# Estimates from a network trained on simulations (not simulated directly)

* Pm-3m YAg(110) on Fm-3m NaBr(110): ML-r2SCAN+rVV10 with HSE06 band edges (remark: this method failed a lab check) Schottky barrier height for holes 4.54 eV
* Mo2C(111)/AlInP2(112) [zincblende (110)] contact: ML-r2SCAN+rVV10 with HSE06 band edges (remark: this method failed a lab check) Schottky barrier height for holes 1.21 eV
* P42/mnm IrO2(101) on Pm-3m LaAlO3(110), fit 2: ML-r2SCAN+rVV10 with HSE06 band edges (remark: this method failed a lab check) Schottky barrier height for holes 2.73 eV
* IrO2(110)/CaPtO3(010) contact: ML-r2SCAN+rVV10 with HSE06 band edges (remark: this method failed a lab check) Schottky barrier height for holes 1.16 eV
* Ta(110)/PbCl2(001) contact: ML-r2SCAN+rVV10 with HSE06 band edges (remark: this method failed a lab check) Schottky barrier height for holes 3.46 eV
* AuSn4(010)/Ge2Sb2Te5(0001) contact, lattice match 2: ML-r2SCAN+rVV10 with HSE06 band edges (remark: this method failed a lab check) Schottky barrier height for holes 0.31 eV
* Pm-3m RuAl(100) on C2/c ZnSiO3(010): ML-r2SCAN+rVV10 with HSE06 band edges (remark: this method failed a lab check) Schottky barrier height for holes 3.79 eV
* P4/nmm Ta2Se(001) on C2/m Ga2O3(100), fit 2: ML-r2SCAN+rVV10 with HSE06 band edges (remark: this method failed a lab check) Schottky barrier height for holes 3.91 eV
* NbGe2(10-10)/Ga2AsP(100) [zincblende (110)] contact, lattice match 3: ML-r2SCAN+rVV10 with HSE06 band edges (remark: this method failed a lab check) Schottky barrier height for holes 0.60 eV
* FeNi3(110)/PbZrO3(011) contact: ML-r2SCAN+rVV10 with HSE06 band edges (remark: this method failed a lab check) Schottky barrier height for holes 2.25 eV
* cubic TaN(100)/SnO2(100) contact: ML-r2SCAN+rVV10 with HSE06 band edges (remark: this method failed a lab check) Schottky barrier height for holes 3.38 eV
* P63/mmc NiAs(10-10) on C2/c SrGeO3(11-1): ML-r2SCAN+rVV10 with HSE06 band edges (remark: this method failed a lab check) Schottky barrier height for holes 3.84 eV
* PtSb(10-11)/triclinic HfZrO4(001) [baddeleyite (001)] contact: ML-r2SCAN+rVV10 with HSE06 band edges (remark: this method failed a lab check) Schottky barrier height for holes 3.61 eV
* Ti2GaC(0001)/hexagonal MoTe2(0001) contact: ML-r2SCAN+rVV10 with HSE06 band edges (remark: this method failed a lab check) Schottky barrier height for holes 0.82 eV
* Cmce Ga(001) on C2/c Ba2ZnO3(001): ML-r2SCAN+rVV10 with HSE06 band edges (remark: this method failed a lab check) Schottky barrier height for holes 3.31 eV
* Nb3Pt(100)/Ca2Pt3O8(0001) contact: ML-r2SCAN+rVV10 with HSE06 band edges (remark: this method failed a lab check) Schottky barrier height for holes 1.84 eV
* Al(111)/BaHCl(001) contact: ML-r2SCAN+rVV10 with HSE06 band edges (remark: this method failed a lab check) Schottky barrier height for holes 2.65 eV
* C2/m Ni3Sn4(100) on Fm-3m AgBr(100): ML-r2SCAN+rVV10 with HSE06 band edges (remark: this method failed a lab check) Schottky barrier height for holes 1.05 eV
* Cu(111)/LaOF(001) contact: ML-r2SCAN+rVV10 with HSE06 band edges (remark: this method failed a lab check) Schottky barrier height for holes 3.08 eV
* Ag(111)/RuGe(100) contact: ML-r2SCAN+rVV10 with HSE06 band edges (remark: this method failed a lab check) Schottky barrier height for holes 0.18 eV
* TiAl3(001)/ZnSb2O6(101) contact, lattice match 2: ML-r2SCAN+rVV10 with HSE06 band edges (remark: this method failed a lab check) Schottky barrier height for holes 3.29 eV
* LiZn(100)/CdO(100) contact: ML-r2SCAN+rVV10 with HSE06 band edges (remark: this method failed a lab check) Schottky barrier height for holes 1.98 eV
* P6/mmm YSi2(10-10) on Pn-3m Cu2O(111): ML-r2SCAN+rVV10 with HSE06 band edges (remark: this method failed a lab check) Schottky barrier height for holes 1.04 eV
* P63/mmc Mo2GaC(0001) on P-3m1 CaMg2As2(0001): ML-r2SCAN+rVV10 with HSE06 band edges (remark: this method failed a lab check) Schottky barrier height for holes 1.50 eV